Machine-learning estimates, not calculations

We ran ML-r²SCAN+rVV10 on tetragonal Hf2Ge(112) deposited on TiO2(101) (I4_1/amd) (remark: this method failed a lab check: work of separation) and found that its work of separation is 2.24 J m⁻². When P-6m2 WN(10-10) on Pnma Ni2Si(001) is calculated with ML-r²SCAN+rVV10, the work of separation is 1.85 J m⁻². We ran ML-r²SCAN+rVV10 on orthorhombic CaSO4(001) deposited on trigonal La2O2S(0001) and found that its work of separation is 0.54 J m⁻². We ran ML-r²SCAN+rVV10 on tetragonal CuAu(001) deposited on orthorhombic ScSi(001) and found that its work of separation is 3.06 J m⁻².